# Machine-learning estimates (not first-principles results)

crystal & symmetry & case & theory & remark & result \\
\hline
Ca3InGa2 & P4/mmm, tetragonal & - & ML-r²SCAN & - & estimated band gap 0.00 eV \\
Mg(0001) on VC(001) (rock salt structure) & - & - & ML-r2SCAN+rVV10 & this method failed a lab check & work of separation 1.71 J/m² \\
PdGa2O5 & P-1, triclinic & - & ML-r²SCAN & - & mean lattice thermal conductivity with one isotope of each element at 300 K by the Boltzmann equation in r2SCAN 13.7 W/(m K) \\
Sn4LaSe3 & R-3m, rhombohedral & - & ML-r2SCAN, from the Fermi surface & - & mean plasma frequency 3.49 eV \\
BaZnP2Se6(100) slab & P2_1, monoclinic & - & ML-GGA-PBEsol & - & ionization potential 5.63 eV \\
amorphous Si0.51Al0.49O0.88N0.59 & - & - & an ML model of a learned potential & - & density 2.83 g/cm³ \\
orthorhombic Cu2CdSiS4(010) on a hexagonal magnesium(0001) substrate & - & - & ML-r2SCAN+rVV10 & this method failed a lab check & work of separation 0.69 J/m² \\
zinc oxide (0001)/Au2Ga interface & - & - & ML-r2SCAN with HSE06 band edges & this method failed a lab check & electron barrier -0.04 eV \\
EuInSn2O7 & C2, monoclinic & - & ML-r²SCAN & - & formation energy -2.10 eV per atom \\
Hf3ZrPt4Sn4 & P-43m, cubic & - & ML-r²SCAN & - & bulk modulus 148 GPa \\
RbBSi2O6 & C2/c, monoclinic & at 300 K & ML-r²SCAN & - & isotopically pure lattice thermal conductivity 5.1 W/(m K) \\
La3In3ZrSe8 & R-3m & - & ML-HSE & - & estimated band gap 0.51 eV \\
palladium(111) coating on gallium nitride (10−10) (wurtzite structure) & - & - & ML-r2SCAN+rVV10 with HSE06 band edges & - & electron barrier 1.77 eV \\
CdFeTeSe & R3m, rhombohedral & - & ML-r²SCAN & - & electronic permittivity by r2SCAN 8.6 \\
amorphous B65Mg30P5 oxide & - & - & ML-r2SCAN+rVV10 & a learned potential made the glass & density 2.33 g/cm³ \\
amorphous Ta97Ni3 oxynitride with 66% N & - & - & ML-r2SCAN+rVV10 & a learned potential made the glass & Young's modulus 152 GPa \\